At the ML-r2SCAN level, tetragonal Y3Ir2Au2 (I4/mmm) shows a size of the spin polarisation at Fermi level of 2.8 %.